Properties predicted by machine learning (not simulated directly)

Calculations on amorphous Si42Hf35Ti23 oxynitride with 30% N with ML-r²SCAN+rVV10 (remark: a learned potential made the glass) yield a mean coordination of the cations of 4.96.